Properties predicted by machine learning for real and hypothetical materials (not simulated directly).

Calculations on the orthorhombic GeS(100)/monoclinic Y$_{2}$S$_{3}$(10-1) heterointerface with ML-r2SCAN+rVV10 with HSE06 band edges yield a valence-band offset (GeS minus Y$_{2}$S$_{3}$) of 0.81 eV.

With ML-r2SCAN+rVV10 with HSE06 band edges, we obtain for the monoclinic In$_{6}$S$_{7}$(001)/monoclinic As$_{2}$Se$_{3}$(010) heterointerface a valence-band offset (In$_{6}$S$_{7}$ minus As$_{2}$Se$_{3}$) of 0.54 eV.